## NbSeI2 (space group #65)
ML-r²SCAN+rVV10 results
volume per atom: 31.0 A^3/atom

## Sr3SiO (010) [Pnma] covered by ZnO (10-10) [P63mc]
ML-r²SCAN+rVV10 results
potential step due to the interface dipole: 1.99 eV